Surrogate-model predictions

surrogate HSE06 run on rutile SnO2, defect pair of a Na substitutional on Sn and interstitial Li (remark: shallow levels aren't counted) finished: (−1/−2) double acceptor level above the valence band = 1.16 eV
ML-estimated HSE06 run on baddeleyite-type HfO2, defect pair of a Ba substitutional on Hf and interstitial vanadium (remark: shallow levels aren't counted) finished: (−1/−2) double acceptor level above the valence band = 4.5 eV
estimated HSE06 run on 4H-SiC in P63mc, B on Si's site next to Ge on C's site (remark: shallow levels aren't counted) finished: (0/−1) acceptor level above the valence band = 1.21 eV
surrogate HSE06 run on zinc-blende InP in F-43m, W on In's site next to a vacancy of P (remark: shallow levels aren't counted) finished: (+3/+2) triple donor level above the valence band = 0.04 eV
surrogate HSE06 run on diamond cubic Si in Fd-3m, no. 227, defect pair of a vacancy and interstitial N (remark: shallow levels aren't counted) finished: (+1/0) donor level above the valence band = 0.29 eV
estimated HSE06 run on 2H-AlN, defect pair of a Mn substitutional on Al and a S substitutional on N (remark: shallow levels aren't counted) finished: (0/−1) acceptor level above the valence band = 5.4 eV
estimated HSE06 run on wurtzite GaN, defect pair of a Ti substitutional on Ga and an Y substitutional on Ga (remark: shallow levels aren't counted) finished: (+1/0) donor level above the valence band = 2.89 eV
surrogate HSE06 run on ordered Hf0.5Zr0.5O2 in Pc, no. 7, defect pair of an As substitutional on Hf and interstitial Be, ordered alloy (remark: shallow levels aren't counted) finished: (+1/−1) transition level above the valence band = 4.22 eV